| Compound | Symmetry | System | Functional | Remark | Result |
|---|---|---|---|---|---|
| tetragonal MgZr2Zn | P4mm, tetragonal | - | ML-DFT (r2SCAN) | - | intraband plasma frequency 3.71 eV |
| rhombohedral CaAgTi(PO4)3 | R3c, rhombohedral | (11-20) facet, from the bulk band edges | ML-hybrid DFT (HSE06) | - | valence band maximum below the vacuum level 9.52 eV |
| rhombohedral KGaS2 (potassium thiogallate) | R-3m, rhombohedral | - | ML-r²SCAN+rVV10, without spin-orbit coupling, over all directions | - | average electron effective mass 0.40 m_0 |
| Rb3CuS2 | R-3c | - | ML-r²SCAN+rVV10 | - | effective mass (holes) 10.4 m_0 |
| triclinic Ca6Y9Bi20Au20 | P1, triclinic | - | ML-r²SCAN+rVV10 | - | predicted bandgap energy 0.00 eV |
| a-ZrO2 covered by AuNb | - | - | ML-DFT (r2SCAN) | a learned potential made the glass | work of separation W_sep without relaxation 1.60 J m⁻² |
| hexagonal Mg3Ir3Ga2B | P-62m, hexagonal | - | ML-DFT (r2SCAN) | - | intraband plasma frequency 3.92 eV |
| tetragonal RbCuMnS2 | I-4m2, tetragonal | - | ML-r²SCAN+rVV10 | without LO-TO splitting | highest-frequency Γ mode without LO–TO splitting 315 cm-1 |
| Sr3Al3NbSi2O14 | P321 | - | ML-DFT (r2SCAN) | - | mean linear CTE at 300 K 6.7 ppm/°C |
| film of tetragonal TlInTe2 (110) on cubic RbBr (100) | - | - | ML-r²SCAN+rVV10 with HSE06 band edges | - | band offset VBM(TlInTe2) − VBM(RbBr) 2.46 eV |
| orthorhombic Zr9Sc6Sn6Mo4 | Pmmm, orthorhombic | - | ML-DFT (r2SCAN) | - | formation energy -0.43 eV atom⁻¹ |
| amorphous Fe–Co–Y (44 at.% Fe, 38 at.% Co and 18 at.% Y) | - | - | ML-DFT (r2SCAN) | a learned potential made the glass | density ρ 7.03 g/cm3 |
| trigonal Y4Co2W3O18 | P32, trigonal | - | ML-DFT (r2SCAN) | - | effective mass (holes) 15.2 m_0 |
| β-In0.5Ga1.5O3/β-AlGaO3, (001) orientation, at the in-plane lattice constant of β-Al0.5In0.25Ga1.25O3 | - | - | an ML model of a dielectric-dependent hybrid + spin-orbit coupling | this method failed a lab check | band offset VBM(β-In0.5Ga1.5O3) − VBM(β-AlGaO3) 0.21 eV |
| triclinic AgCu2(O2)(SO4)2 | P-1, triclinic | - | ML-r²SCAN+U | without LO-TO splitting | highest-frequency Γ mode without LO–TO splitting 1231 cm-1 |
| orthorhombic RuC2 | Pmma, orthorhombic | - | ML-DFT (r2SCAN) | - | predicted bandgap energy 0.00 eV |